Neural-network predictions (not first-principles results).

ML-r2SCAN gives amorphous Hf80Fe20 oxide (remark: a learned potential made the glass) a total dielectric constant (electronic + ionic) of 19.
ML-r2SCAN gives CaBi2HfO6 (P21/c) (at 300 K) an isotopically pure lattice thermal conductivity of 2.0 W m⁻¹ K⁻¹.
ML-r2SCAN predicts that magnesium silicon nitride (Pna21, #33) has an average linear thermal expansivity at T = 300 K of 4 10⁻⁶/K.
ML-r2SCAN+U gives Rb6Cr2O7 (P21/c, #14) an effective mass of a hole (m*h) of 26 m_e.
ML-r2SCAN and HSE06 gives Nb6Si2O11 (R-3m) a static k value of 13.
ML-r2SCAN gives Fe74Mn18P8 amorphous alloy (remark: a learned potential made the glass; the modulus is about 15% above a fully relaxed glass's) an elastic modulus (E) of 137 GPa.
ML-r2SCAN+rVV10 predicts that I-42d MgGeP2(001) on Fm-3m RbH(100) (remark: this method failed a lab check) has a work of separation of 0.6 J/m2.
ML-HSE06 gives a-(SiO2)0.608(Ta2O5)0.117(MgO)0.222(La2O3)0.053 (remark: a learned potential made the glass) an estimated Eg (with band tails) of 5.3 eV.